Estimated by a model fitted to DFT

Task: estimate the ML-predicted HSE06 result for a nearest-neighbor pair of substitutional hafnium on the gallium sublattice and carbon at a gallium site in wurtzite GaN in P63mc (remark: shallow levels aren't counted).
Answer: +2/+1 charge-state transition energy above the VBM 2.68 eV

Task: estimate the estimated HSE06 result for an Ag atom occupying a Ge site next to a H interstitial in SiGe, ordered as zinc blende (the real alloy is random).
Answer: pair binding energy for a Fermi level at the conduction band's bottom 0.38 eV

Q: What does ML-estimated HSE06 give for the P_La-Sc_Al pair in rhombohedral LaAlO3 (remark: shallow levels aren't counted)?
A: The transition level above valence band (0/-2) is 4.11 eV.

Q: What does ML-r2SCAN give for interstitial Si diffusion in HfO2 in P21/c (monoclinic, charge 0)?
A: The migration barrier is 2.15 eV.

Q: What does surrogate r2SCAN give for the He interstitial in fluorite-type CoSi2?
A: The long-range migration barrier is 0.28 eV.

Task: estimate the ML-hybrid DFT (HSE06) result for an interstitial vanadium atom complexed with an interstitial Cr atom in Si-I.
Answer: E_b (positive means attraction) for neutral defects 1.11 eV

Q: What does ML-HSE06 give for the nearest-neighbour configuration of the Sn-on-Mg substitution and substitutional Sb on the Mg site in rock-salt MgO?
A: The energy gain upon Sb_Mg(+2) + Sn_Mg(+2) → Sb_Mg–Sn_Mg(+4) is -1.69 eV.

Task: estimate the ML-HSE06 result for the Cd-on-Si substitution with N at an interstitial site as its nearest neighbour in alpha-quartz SiO2 in P3221 (remark: shallow levels aren't counted).
Answer: thermodynamic charge transition level (+2/+1) from the valence band 0.43 eV

Q: What does estimated HSE06 give for yttrium replacing a lanthanum atom next to an extra, interstitial nickel atom in hexagonal La2O3 in P-3m1 (remark: shallow levels aren't counted)?
A: The transition level below conduction band (-1/-2) is 0.26 eV.

Q: What does ML-predicted HSE06 give for the Hf_W-Sb_W pair in 2H-WS2 in P63/mmc?
A: The neutral binding energy is 0.07 eV.

Q: What does surrogate r2SCAN give for the interstitial S atom carrying total charge 0 in HfSiO4 (zircon-type)?
A: The migration energy is 0.59 eV.

Task: estimate the ML-estimated r2SCAN result for O-site As with an adjacent O vacancy carrying total charge -1 in wurtzite ZnO.
Answer: long-range migration barrier 2.81 eV

Q: What does ML-estimated HSE06 give for one N atom in place of a host O atom immediately neighbouring a single K interstitial in theta-Al2O3 (remark: shallow levels aren't counted)?
A: The thermodynamic charge transition level (+2/+1) from the valence band is 0.79 eV.

Task: estimate the surrogate HSE06 result for the nearest-neighbour pair of one Sn atom in place of a host Si atom and the Cr_i defect in 4H-SiC (remark: shallow levels aren't counted).
Answer: transition level for 0/-1 relative to the VBM 2.92 eV

Q: What does ML-HSE06 give for an extra H atom between lattice sites and W at a site normally held by Zn on neighbouring sites in zinc-blende ZnS (remark: shallow levels aren't counted)?
A: The transition level for +3/+1 relative to the VBM is 0.79 eV.

Q: What does ML-predicted HSE06 give for a Re atom occupying a Ga site next to interstitial H in zinc-blende GaAs in F-43m?
A: The binding energy (positive if they attract) (Re_Ga(+1) + H_i(-1) → Re_Ga–H_i(0)) is 1.03 eV.

Task: estimate the ML-predicted HSE06 result for Zn occupying one In site in the first coordination shell of the Li-on-In substitution in cubic InP in F-43m.
Answer: binding energy (attraction positive) for Li_In(0) + Zn_In(-1) → Li_In–Zn_In(-1) 0.29 eV

Task: estimate the estimated HSE06 result for La in place of one Zr atom next to W at a Zr site in Hf0.5Zr0.5O2 in hafnia's polar orthorhombic form, with Hf and Zr in alternate (001) planes.
Answer: reaction energy gain for La_Zr(-1) + W_Zr(-2) → La_Zr–W_Zr(-3) 0.01 eV

Q: What does estimated HSE06 give for Ba substituting for Zr next to interstitial Co in monoclinic ZrO2 (remark: shallow levels aren't counted)?
A: The transition level below conduction band (0/-1) is 2.11 eV.

Task: estimate the ML-HSE06 result for P_O + V_O complex, q = +1 in β-Ga2O3.
Answer: hopping barrier for long-range diffusion 2.42 eV

Task: estimate the estimated HSE06 result for a vacancy on the N sublattice immediately neighbouring the Re-on-Al substitution in 2H-AlN.
Answer: fixed-charge binding energy (q = 0) 2.41 eV

Q: What does surrogate HSE06 give for the As-on-Si substitution in the first coordination shell of the Y-on-Si substitution in sinoite (Si2N2O) (remark: shallow levels aren't counted)?
A: The ε(0/-2) − E_V is 4.51 eV.

Task: estimate the surrogate HSE06 result for the N-on-O substitution and the K interstitial side by side in zircon, ZrSiO4 (remark: shallow levels aren't counted).
Answer: transition level above valence band (+1/0) 2.01 eV

Q: What does ML-HSE06 give for Sn on the In site beside Sc in place of one In atom in CuAu-I ordered InGaAs2 in P-4m2 (an ordered alloy)?
A: The binding energy at E_F = mid-gap is -0.03 eV.

Task: estimate the ML-predicted HSE06 result for a complex of a single Zr atom replacing Sc and one Na atom in place of a host Sc atom at nearest-neighbour separation in bixbyite Sc2O3 (remark: shallow levels aren't counted).
Answer: +1/-1 charge-state transition energy above the VBM 0.84 eV

Q: What does ML-predicted HSE06 give for the 1NN complex of a single F interstitial with As substituting for C in diamond?
A: The binding energy (positive if they attract) (Fermi level at mid-gap) is 0.89 eV.

Q: What does ML-r2SCAN give for Zr(Ga) diffusing via V(Ga) carrying total charge -2 in zinc-blende GaP?
A: The migration energy is 2.16 eV.

Q: What does ML-predicted HSE06 give for a single Sb atom replacing In and W occupying one In site side by side in bixbyite In2O3 in Ia-3?
A: The binding energy associated with Sb_In(+2) + W_In(+3) + e⁻ → Sb_In–W_In(+4) is -1.26 eV.

Q: What does estimated HSE06 give for migration of interstitial Si in CdTe in F-43m (zinc-blende, charge +4)?
A: The migration energy is 1.38 eV.

Task: estimate the ML-estimated r2SCAN result for Al migration by the interstitial mechanism in Cu2O in Pn-3m (cuprite, charge +3).
Answer: migration barrier 0.66 eV

Q: What does surrogate HSE06 give for the Y_In substitutional defect immediately neighbouring one Mg atom in place of a host Ga atom in InGaZnO4 in P2/m (an ordered alloy)?
A: The charge-conserving binding energy for Mg_Ga(+1) + Y_In(0) → Mg_Ga–Y_In(+1) is 0.15 eV.

Task: estimate the estimated HSE06 result for interstitial N next to Sn at a site normally held by B in bulk hexagonal BN.
Answer: binding energy (attraction positive) for Sn_B(0) + N_i(-1) → Sn_B–N_i(-1) 2.56 eV